- AgIr5Sr2 (Pbam, No. 55): ML-r²SCAN shear modulus G 56 GPa
- Ti2NbC2 (R-3m): ML-r²SCAN shear modulus G 90 GPa
- In16K3Na6Sn3Sr8 (Pm-3m, No. 221): ML-r²SCAN shear modulus G 19.0 GPa
- Sc2MoN4 (R-3): ML-r²SCAN shear modulus G 47.6 GPa